None of the values below was calculated or measured; each is a machine-learned estimate of what the named method would yield. Some random noise has been added.

Here the bulk-to-interface segregation energy for substitutional Se on the Si site at the interface of Zr on Si(111) (remark: an idealized interface) is given by surrogate r2SCAN as -3.1 eV.
Entry for the nearest-neighbour pair of the Zn_W substitutional defect and C occupying one Se site in monolayer WSe2: surrogate HSE06 neutral-pair binding energy = 0.88 eV.
The predicted segregation energy (energy change on moving the dopant from inside the semiconductor to its most stable interface site) for Pd2Ge on Si(111) with the Sn-on-Si substitution at the interface (remark: an idealized interface), using surrogate r2SCAN, is -0.2 eV.
Based on surrogate HSE06, the binding energy for the first-neighbour pair formed by the Ag interstitial and the Ti_i defect in Ge (remark: all defects neutral) is estimated at 0.72 eV.
With surrogate HSE06, the pair stabilization energy (energy saved by combining two neutral defects into a neutral complex) for one As atom in place of a host Sn atom and one Na atom in an interstitial position in adjacent positions in the litharge-type SnO lattice is 0.3 eV.
Turning to Li at an interstitial site at the interface between Er3Si5 and Ge(110) (remark: an idealized interface), the surrogate r2SCAN segregation energy per dopant atom amounts to -1.1 eV.
Our surrogate HSE06 estimate of the pair binding strength (energy by which the neutral pair lies below its separate neutral constituents) for the 1NN complex of one Se atom in place of a host O atom with a single Co atom replacing Si in orthorhombic Si2N2O is 1.70 eV.
Going by surrogate HSE06, the defect binding energy (pair and separate parts all uncharged, positive means bound) for a defect pair in zinc-blende GaAs with a vacant As site next to substitutional Sc on the Ga site should be 1.26 eV.
If you need the solute segregation energy (energy with the dopant at its preferred interface site less that with it in the semiconductor) for a single Pt interstitial at the interface that Ge(001) forms with Re (hcp) (remark: an idealized interface), surrogate r2SCAN gives -2.1 eV.
For the Ga4V cluster in Ge (Fd-3m) with the Zr_i defect attached (remark: all defects neutral), the surrogate HSE06 incremental interstitial binding energy is 2.3 eV.
For the first-neighbour pair formed by Al occupying one Si site and the Ta_i defect in Si, we find the surrogate HSE06 association energy (energy released on pairing, with all species neutral) to be about 1.7 eV.
Within the surrogate r2SCAN approximation, the interface segregation energy (referenced to the dopant inside the semiconductor, negative if the best interface site attracts it) for an extra Mn atom between lattice sites at the buried interface of NiSb-covered Si(001) (remark: an idealized interface) takes the value -2.29 eV.
The surrogate r2SCAN+rVV10 data give the relaxed separation energy per unit area for Bi(0001) on wurtzite-type AlN(10-10) with S at an areal density of 4.6 nm^-2 trapped beneath the film (remark: this method failed its lab check) as 0.57 J/m2.
The surrogate r2SCAN prediction for the impurity-modified work of separation of Pt(001) deposited over Mn at a coverage of 1/2 ML on TiSi2(001) (C54 structure) (remark: not checked against measurements) is 4.55 J/m².
The surrogate HSE06 number for the pair binding energy of a complex of vanadium substituting for Zr and a vacancy on the Si sublattice at nearest-neighbour separation in zircon, ZrSiO4 (remark: all defects neutral) is 5.56 eV.
